Neural-network predictions for real and hypothetical materials

Cd₃Ga₂Ge₃O₁₂ [P1, no. 1] by ML-r2SCANh (remark: without LO-TO splitting) => highest-frequency Γ mode without LO–TO splitting 846 cm-1
Ta₂O₃(SeO₄)₂ [R3̄m, no. 166] by ML-r2SCAN and r2SCAN+rVV10 => optical dielectric constant 3.83
La₆Sc₆Sb₂Ir₅Pd₅ [Immm, no. 71] by ML-DFT-r2SCAN => plasma frequency 2.07 eV
Ag₆Si₂O₇ [P2₁/c, no. 14], Cl replacing O by ML-DFT-HSE06 (remark: further charges may be stable) => E(+1/0) - E_VBM 1.63 eV